These calculated values have been blurred a little, so none is exact

Within approximate HSE06, the As–vacancy complex (As_Si–V_Ge) in zinc-blende SiGe (an ordered alloy) (remark: As_Si–v_Ge(-2) can rearrange into a lower defect; As_Si–v_Ge(-3) can rearrange into a lower defect; at or just beyond a band edge in HSE06) is found to have an ε(-3/-2) − E_v of 1.17 eV.
N vacancy in β-Si3N4 [P63/m] was studied in approximate HSE06, where its ε(-2/-1) − E_v equals 4.66 eV.
The Mn–vacancy complex (Mn_Ga–V_Ga) in wurtzite GaN [P6₃mc, hexagonal] was studied in approximate HSE06, where its ε(0/+1) − E_v equals 0.73 eV.
Within approximate HSE06, substitutional Ba on the Zr site (Ba_Zr) in monoclinic ZrO₂ [P2₁/c, monoclinic] (remark: the host may rearrange around Ba_Zr(0)) is found to have an ε(-2/0) − E_v of 1.71 eV.
C on O's site next to Mo on In's site in bixbyite In2O3 [Ia-3] was studied in approximate HSE06 (remark: a level of C_O–Mo_In may be missing; at or just beyond a band edge in HSE06), where its ε(0/+1) − E_v equals 2.62 eV.
Within approximate HSE06, the Ca–Zn complex (Ca_Al–Zn_Al) in sapphire (Al₂O₃) (remark: the host may rearrange around Ca_Al–Zn_Al(+1)) is found to have an ε(0/+1) − E_v of 1.03 eV.
The vacancy–H complex (V_O–Hᵢ) in beta-Ga₂O₃ was studied in approximate HSE06 (remark: the atom fills the vacancy; at or just beyond a band edge in HSE06), where its ε(-1/+1) − E_v equals 4.28 eV.
Within approximate HSE06, a P monovacancy (V_P) in ZB InP is found to have an ε(-1/+1) − E_v of 0.95 eV.
Si on Hf's site next to Y on Hf's site in HfSiO4 [I41/amd] was studied in approximate HSE06, where its ε(-2/-1) − E_v equals 5.11 eV.
In on Hf's site next to Sr on Hf's site in monoclinic HfO2 [P21/c] was studied in approximate HSE06 (remark: the host may rearrange around In_Hf–Sr_Hf(+2); the host may rearrange around In_Hf–Sr_Hf(0)), where its ε(0/+2) − E_v equals 0.23 eV.
The F–N complex (F_O–N_O) in bixbyite Sc₂O₃ was studied in approximate HSE06, where its ε(0/+1) − E_v equals 1.95 eV.
The C–F complex (C_O–Fᵢ) in alpha-quartz SiO₂ was studied in approximate HSE06 (remark: C_O–F_i(+3) can rearrange into a lower defect; C_O–F_i(+3) may not be converged; C_O–F_i can rearrange into a lower defect; the host may rearrange around C_O–F_i(+3)), where its ε(+1/+3) − E_v equals 1.41 eV.